Values estimated by a neural network for materials that may not exist (not first-principles results)

[ML-r2SCAN] SiGe(100) covered by Ga: interface energy = 0.69 J/m²
[ML-r2SCAN] AlGaN2(000-1) covered by Ni2Ge: interface energy = 2.14 J/m²
[ML-r2SCAN] Si(100) covered by Pt2Ge, with Zn segregation: interface energy = -0.33 J/m²
[ML-r2SCAN] CrB2 on AlGaSb2(110): interface energy = 1.36 J/m²
[ML-r2SCAN] ZnO(0001) covered by Nb3Ge: interface energy = -1.53 J/m²
[ML-r2SCAN] diamond(100) covered by BaSi: interface energy = 3.97 J/m²
[ML-r2SCAN] 6H-SiC(0001) covered by Re: interface energy = 1.92 J/m²
[ML-r2SCAN] AlGaAs2(110) covered by YB12: interface energy = 1.66 J/m²